Predictions of a model fitted to DFT for known or invented materials.

crystal  symmetry  case  theory  remark  result
CuSc7I12  R-3  neutral I vacancy, I-rich  ML-r2SCAN+rVV10  -  defect formation energy 3.3 eV
amorphous C51Al28Sr12La9 oxide  -  -  ML-r2SCAN+rVV10  a learned potential made the glass  mass density 3.5 g cm⁻³
La2O5Pd2  #84  -  ML-r2SCANh  -  formation energy from the elements -2.4 eV atom⁻¹
K2N2O5S  #2  -  ML-r2SCAN  -  elastic shear modulus 9 GPa
Au2LiS2  #164  (10-11) facet  ML-r2SCAN  -  vacuum work function 5.4 eV
O9Pt6Se3V2  #65  Pt and O on each other's sites, charge: 0  ML-r2SCAN  -  close anti-site pair energy 3.5 eV
β-Al0.5In0.25Ga1.25O3/β-Al0.75Ga1.25O3 on β-Al0.25In0.25Ga1.5O3(001)  -  -  an ML model of a dielectric-dependent hybrid + SOC  this method failed a lab check  valence band offset ΔEv (positive if lower in β-Al0.75Ga1.25O3) 0.1 eV
C5H8LiNO4  P1  -  ML-r2SCAN+rVV10  -  conduction-band effective mass 6 m_0